| crystal | theory | remark | ΔE$_{form}$ [eV atom⁻¹] |
|---|---|---|---|
| amorphous 83.7SiO$_{2}$–9.9Ta$_{2}$O$_{5}$–6.4Y$_{2}$O$_{3}$ (mol%) | ML-r²SCAN | a learned potential made the glass | -3.01 |
| a-Ge$_{22}$Te$_{78}$ | ML-r2SCAN+D3 | a learned potential made the glass | 0.08 |
| a-Ge$_{11}$Se$_{68}$Te$_{21}$ | ML-r2SCAN+D3 | a learned potential made the glass | 0.00 |
| amorphous Al44Y31Sc13Si12 oxide | ML-r²SCAN | a learned potential made the glass | -3.39 |
| a-As$_{38}$Si$_{10}$Se$_{37}$Te$_{15}$ | ML-r2SCAN+D3 | a learned potential made the glass | -0.06 |
| a-Ge$_{21}$Si$_{5}$Ga$_{1}$Se$_{56}$Te$_{17}$ | ML-r2SCAN+D3 | a learned potential made the glass | -0.15 |
| a-Ge$_{29}$Si$_{7}$S$_{64}$ | ML-r2SCAN+D3 | a learned potential made the glass | -0.34 |
| amorphous As78La22 oxynitride with 7% N | ML-r²SCAN | a learned potential made the glass | -2.14 |